# Predictions of a model fitted to DFT for known or invented materials

Crystal  Theory  Electron Schottky barrier [eV]
CuAu(101)/antifluorite-structured Li2O(110)  ML-r²SCAN+rVV10 with HSE06 band edges  3.96